Machine-learning estimates, not calculations

According to estimated HSE06, a complex of Nb substituting for Si and a Cu_i interstitial in α-quartz SiO2 (remark: shallow levels aren't counted) has a transition level above valence band (+3/+2) of 0.78 eV.
According to ML-HSE06, Cl on Si's site next to Te on Si's site in diamond cubic Si (Fd-3m) (remark: shallow levels aren't counted) has a (+2/+1) level measured from the valence band maximum of 0.47 eV.
At the ML-estimated HSE06 level, the Cu_i-F_i complex in monoclinic HfO2 (remark: shallow levels aren't counted) shows a +2/+1 thermodynamic level (from VBM) of 0.99 eV.
At the ML-estimated HSE06 level, the 1NN complex of the Al vacancy with substitutional Sn on the Al site in α-Al2O3 (remark: shallow levels aren't counted) shows a thermodynamic charge transition level (-1/-2) from the valence band of 1.6 eV.